Learned estimates of DFT results for materials that may not exist:

Calculations on Ag6SrY5 [Cmmm] with ML-r2SCAN yield a solar absorptance of an opaque sample of 37.7 %.